# Output of a DFT surrogate for possibly hypothetical materials (not simulated directly)

compound; space group; theory; electron polaron effective mass [m_e]
ordered GaTe0.75S0.25; P63mc, hexagonal; ML-r2SCAN+rVV10 and r2SCAN; 0.33